Machine-learning estimates, not calculations

ML-estimated r2SCAN+rVV10 predicts that orthorhombic W2C (010) on a hexagonal AlB2 (0001) substrate has a work of separation of 4.34 J/m². ML-estimated r2SCAN+rVV10 gives Cmce Ga(001) on Fm-3m NiSi2(111) a work of separation of 1.53 J/m². ML-estimated r2SCAN+rVV10 gives Cmcm YSi(111) on I4/mmm NbPd3(001) a work of separation of 3.32 J/m². ML-estimated r2SCAN+rVV10 predicts that orthorhombic PdSi (011) on an orthorhombic Y3GaO6 (110) substrate (remark: this method failed a lab check: work of separation) has a work of separation of 1.63 J/m². ML-estimated r2SCAN+rVV10 gives tetragonal HgCdTe2 (100) [zincblende (110)] on a rhombohedral SrNiF6 (10-10) substrate a work of separation of 0.66 J/m². ML-estimated r2SCAN+rVV10 predicts that Im-3m W(110) on P-3m1 Pr2O2Se(0001) (remark: this method failed a lab check: work of separation) has a work of separation of 1.86 J/m². ML-estimated r2SCAN+rVV10 gives hexagonal Re (10-10) on a tetragonal NbTe4 (111) substrate a work of separation of 2.8 J/m². ML-estimated r2SCAN+rVV10 predicts that cubic Co2MnSi (110) on an orthorhombic KCuO2 (110) substrate (remark: this method failed a lab check: work of separation) has a work of separation of 1.03 J/m².